{"compound": "amorphous niobium zirconium oxynitride (Zr/(Nb+Zr) = 0.27, N/(N+O) = 0.24)", "method": "ML-r2SCAN+rVV10", "remark": "a learned potential made the glass", "formation energy [eV/atom]": -2.64}
{"compound": "BaSrCa2Pt20", "space_group": "P4mm", "method": "ML-r²SCAN", "plasma frequency [eV]": 3.89}
{"compound": "FeB2Se3S", "space_group": "P1", "method": "ML-r²SCAN", "shear modulus [GPa]": 41.3}
{"compound": "CaGaAlSiN4", "space_group": "P3_1", "method": "ML-r²SCAN", "hole mass [m_e]": 2.36}
{"compound": "Ti4VTe8", "space_group": "C2/m", "system": "(001) surface", "method": "ML-r²SCAN", "work function [eV]": 4.30}
{"compound": "Ti5Ge4", "space_group": "Pnma", "method": "ML-r²SCAN", "bulk modulus [GPa]": 137}
{"compound": "LiZn3InSe5", "space_group": "P1", "method": "ML-r2SCAN+rVV10", "bulk modulus [GPa]": 53}
{"compound": "Ba2CrS4", "space_group": "I4/mmm", "method": "ML-HSE", "predicted band gap [eV]": 0.00}
{"compound": "β-Al1.5In0.5O3/β-AlIn0.5Ga0.5O3 on β-In0.25Ga1.75O3(010)", "method": "an ML model of a dielectric-dependent hybrid+SOC", "remark": "this method failed a lab check", "hole barrier from the first layer into the second [eV]": -0.16}
{"compound": "AgAlS2 (101)/BaSiN2 (010) heterointerface", "method": "ML-r2SCAN+rVV10 with HSE06 band edges", "valence offset (film less substrate) [eV]": -2.21}
{"compound": "TcAu2Tl5", "space_group": "C2/m", "system": "(310) surface", "method": "ML-r²SCAN", "surface energy [J/m²]": 0.40}
{"compound": "TiSn3O8", "space_group": "R-3m", "method": "ML-r2SCAN and r2SCAN+rVV10", "electronic permittivity": 4.42}
{"compound": "Mn7Nb5O16", "space_group": "P-1", "method": "ML-r2SCAN+U", "bulk modulus [GPa]": 150}
{"compound": "Rb2Ag2ZrSe4", "space_group": "C222", "method": "ML-r2SCAN+rVV10", "hole mass [m_e]": 0.91}
{"compound": "Sr3V5O12", "space_group": "Ia-3d", "method": "ML-GGA-PBEsol", "shear modulus [GPa]": 54}
{"compound": "Ta3SbMo2O16", "space_group": "Pnnm", "method": "ML-r2SCAN+U, with HSE06's ε∞", "static permittivity": 29.4}
{"compound": "BaSnO3–LaLu0.75Y0.25O3 heterointerface (substrate: SrZrO3(001))", "method": "an ML model of a dielectric-dependent hybrid+SOC", "remark": "this method failed a lab check", "electron barrier from the first layer into the second [eV]": 3.95}
{"compound": "TbPdGa3", "space_group": "Pm-3m", "system": "(1 1 0) slab", "method": "an ML model of the study of adsorption in HSE06 (starting from r2SCAN's structures)", "adsorption energy of S by HSE06 [eV]": -2.08}
{"compound": "Ag3Ta2VO9", "space_group": "P-3m1", "method": "ML-r²SCAN", "energy of formation [eV per atom]": -2.06}
{"compound": "amorphous La44Mg43Si7Ti6 oxide", "method": "ML-r²SCAN", "remark": "a learned potential made the glass", "predicted gap with tail states [eV]": 3.70}
{"compound": "LiPd (10-11)/Mg3Nb6O11 (11-20)", "method": "ML-r2SCAN+rVV10 with HSE06 band edges", "remark": "this method failed a lab check", "electron barrier [eV]": 0.61}
{"compound": "K2ZnMo2O8", "space_group": "P-4", "method": "ML-r²SCAN", "electronic permittivity": 2.70}
{"compound": "Ca4CdHgO4F4", "space_group": "C2/m", "method": "ML-r2SCAN+rVV10", "hole mass [m_e]": 2.17}
{"compound": "Pnma Cr3C(011) on F-43m GaP(100)", "method": "ML-r2SCAN+rVV10 with HSE06 band edges", "remark": "this method failed a lab check", "electron barrier [eV]": 1.40}